Learned estimates of DFT results for materials that may not exist (not first-principles results):

Compound  Symmetry  Case  Method  Remark  Result
BeSrO2  No. 122  O self-interstitial, in the growth that favours it most  ML-r2SCAN with HSE06 band edges  further charges may be stable  defect formation energy at the valence band maximum (q = +2) 1.6 eV
Ni5Mn24  No. 5  -  ML-r²SCAN  -  elastic stiffness constant C44 57 GPa
Th3La2  No. 166  -  ML-r2SCAN+rVV10  -  K/G 1.6
Li3Fr2Br5  No. 12  -  ML-r2SCAN+SOC  -  SOC-induced spin-splitting parameter α (conduction band) 0.000 eV Å
FeCrTi12TaGe3  No. 44  -  ML-r²SCAN  -  bulk modulus 127 GPa
Pd16Ir4AgCuBa6  No. 59  -  ML-r²SCAN  -  solar absorptance αs (opaque) 45 %
Hf3Th2  No. 57  -  ML-r²SCAN  -  Young's modulus 102 GPa
Tl2Rb4KBr17  No. 107  -  ML-r2SCAN+rVV10  -  ΔE(VB1–VB2) 0.01 eV
Zn2EuNaFr2Br2Cl8  No. 2  -  ML-r2SCAN+rVV10  -  valence-band separation Ev1 − Ev2 within the VBM spin channel 0.01 eV
Cd4Te3S  Pc  -  ML-r²SCAN  -  κL,min 0.36 W/m-K
V2PbO6  No. 14  -  ML-r²SCAN  -  FM stabilisation energy against the most favourable competing order -3 meV per magnetic atom
Ni5Al2Ti6  No. 136  -  ML-r²SCAN  -  Young's modulus 170 GPa
GaCr2LaSi  No. 129  -  ML-r²SCAN  -  g(EF) 0.48 per eV per atom
RbCsAt2F8  No. 140  -  ML-r2SCAN+SOC  -  conduction-band spin splitting Δc 0 meV
Ir4RuNi  No. 47  -  ML-r²SCAN  -  magnetization 0.05 T
a-Fe17In6Ga3Te74  -  -  ML-r2SCAN+rVV10  a learned potential made the glass  mean coordination 3